Estimated by a model fitted to DFT

surrogate HSE06 run on monoclinic ZrO2, complex of a Mo atom occupying a Zr site and W in place of one Zr atom finished: binding energy for E_F pinned at the host's own trapped hole's level = -0.44 eV
ML-HSE06 run on monoclinic HfO2 [P21/c], Ta on Hf's site next to Te on O's site finished: fixed-charge binding energy for Ta_Hf(+1) + Te_O(+2) → Ta_Hf–Te_O(+3) = -0.13 eV
estimated HSE06 run on β-Ga2O3, Cl on O's site next to interstitial Cr finished: binding energy (positive if they attract) (Cl_O(+1) + Cr_i(+2) → Cl_O–Cr_i(+3)) = -0.88 eV
ML-predicted HSE06 run on wurtzite GaN, F on N's site next to Sb on Ga's site finished: binding energy (positive if they attract) (between neutral defects) = 1.75 eV
estimated HSE06 run on 4H-SiC [P63mc], substitutional ruthenium on the silicon sublattice next to a scandium atom occupying a carbon site finished: binding energy (positive if they attract) (Ru_Si(+1) + Sc_C(+1) → Ru_Si–Sc_C(+2)) = 1.57 eV
ML-HSE06 run on α-Al2O3, Sn on Al's site next to interstitial Cu finished: energy gain upon Sn_Al(-1) + Cu_i(-1) → Sn_Al–Cu_i(-2) = 0.82 eV
ML-HSE06 run on 2H-MoS2 [P63/mmc], complex of C substituting for S and interstitial Co finished: binding energy (positive if they attract) (between neutral defects) = 1.57 eV
ML-HSE06 run on C [Fd-3m], I-on-C substitution as a nearest neighbour of P at a site normally held by C finished: binding energy of the +2 complex = -1.61 eV
estimated HSE06 run on wurtzite ZnO [P63mc], C on Zn's site next to Li on Zn's site finished: neutral complex dissociation energy = 3.23 eV
estimated HSE06 run on HfZrO4 [Pc], 1NN complex of Zn on the Zr sublattice with substitutional Sc on the Hf site, an ordered alloy finished: association energy for Sc_Hf(-1) + Zn_Zr(-2) → Sc_Hf–Zn_Zr(-3) = -0.2 eV